These calculated values have been blurred a little, so none is exact.

For a system consisting of a vertical GaS/InSe heterostructure of monolayers (remark: this method failed a lab check: barrier for holes), the approximate r2SCAN+rVV10 with HSE06 band edges hole barrier from the lower sheet into the upper is about 0.12 eV.
We report the approximate r2SCAN+rVV10 with HSE06 band edges hole barrier for the LaSe(100)/HfO₂(001) [Pbca] contact (remark: this method failed a lab check: a barrier's change between two metals on one substrate) as 5.4 eV.
For a system consisting of the P impurity in Ti at T = 600 K, the approximate DFT-r2SCAN free energy of segregation to grain boundaries is about -0.6 eV.
The approximate DFT-HSE06 functional places the transition level below conduction band (+3/+1) for a Ge–N defect pair (Ge(Zr)–N(O)) in monoclinic ZrO₂ at 3.3 eV.
The entry for substitutional Sn on Ge or Si sites at the Si₀.₇₅Ge₀.₂₅/Si(110) interface (incorporated dose: 1.19x10^14 at/cm2) (remark: the alloy is an ordered stand-in) records the approximate DFT-HSE06 energy relative to the main interface site (in place of Si, in the interior of Si) as 0.0 eV.
Entry for F on S's site next to O on S's site in 2H-MoS2 (P63/mmc): approximate DFT-HSE06 binding energy (positive if they attract) (Fermi level at mid-gap) = about 0.39 eV.
Approximate DFT-HSE06 predicts the transition level above valence band (0/-1) for a Hf–Zr defect pair (Hf(La)–Zr(La)) in hexagonal La₂O₃ (remark: a level of Hf_La–Zr_La(-1) may be missing) to be 4.85 eV.
The approximate DFT-HSE06 number for the transition level above valence band (-3/-4) of a Mg–Ti defect pair (Mg(Hf)–Ti(Hf)) in o-HfO₂ (#29) (remark: Mg_Hf–Ti_Hf(-4) may not be converged) is 5.5 eV.
Using approximate DFT-HSE06, we find that the segregation energy (from the interior of Si0.75Ge0.25) for substitutional Mg on Ge or Si sites at the Si₀.₇₅Ge₀.₂₅/Si(110) interface (incorporated dose: 1.19x10^14 at/cm2) (remark: another sort of site lies lower; the alloy is an ordered stand-in) is about 0.09 eV.
For a system consisting of VPt3 on In2AsP(110) (remark: this method failed its lab check), the approximate r2SCAN with HSE06 band edges hole barrier is about 0.94 eV.
Going by approximate DFT-r2SCAN, the transition level above valence band (+2/+1) for a C–Si defect pair (C(O)–Si(Al)) in corundum (Al₂O₃) should be about 1.08 eV.
